In place of calculations or measurements, all entries below give a machine-learned model's estimate of what the named method would yield. Some random noise has been added.

This section concerns a complex of a scandium interstitial defect and a gallium-for-germanium substitution in zincblende Si0.5Ge0.5 (F-43m, no. 216, an ordered alloy), whose binding energy (positive if they attract) (between neutral defects) in surrogate DFT-HSE06 is 1.5 eV.
The surrogate DFT-HSE06 prediction for the total complex binding energy (summed formation energies of the neutral constituents minus that of the neutral cluster) of a dopant-vacancy complex of composition GaB2V in Ge (germanium) is 0.54 eV.
System: a vacant site bordered by one P and one Si in substitutional positions in Ge; functional: surrogate DFT-HSE06; cluster binding energy (isolated neutral vacancy and dopants minus the neutral cluster): about 1.2 eV.
Within surrogate DFT-HSE06, the trapping energy (energy released when the neutral cluster binds one more neutral interstitial) for an extra O atom between lattice sites held at a vacancy decorated with four In on adjacent substitutional sites in α-Ge comes to 2.5 eV.
For Cu in an interstitial position next to Zn in an interstitial position in diamond cubic Si (Fd-3m), we find the surrogate DFT-HSE06 association energy (energy released on pairing) for neutral defects to be 0.6 eV.
System: interstitial Ag attached to a cluster of two B substituted next to a vacancy in diamond-cubic Ge (Fd-3m); functional: surrogate DFT-HSE06; incremental binding energy (separate cluster and interstitial minus the combined complex, all neutral): about 3.58 eV.
For a P–Au defect pair (P<sub>Si</sub>–Au<sub>i</sub>) in zincblende SiGe (F-43m, #216, ordered alloy phase), we find the surrogate DFT-HSE06 binding energy (positive if they attract) (between neutral defects) to be 0.9 eV.
The predicted binding energy (positive if they attract) (between neutral defects) for the Hfᵢ–Na_Si center in silicon-I, using surrogate DFT-HSE06, is 2.7 eV.
The surrogate DFT-HSE06 result for the trapping energy (energy released when the neutral cluster binds one more neutral interstitial) of Fe at an interstitial site trapped by a cluster of four C substituted next to a vacancy in diamond cubic Si is 1.32 eV.
